# Values estimated by a neural network for real and hypothetical materials (not simulated directly)

Formula	Method	Remark	Formation energy [eV/atom]
Si-Al-Ta-O glass (cation ratio Si:Al:Ta = 68:25:7)	ML-DFT (r2SCAN)	a learned potential made the glass	-2.9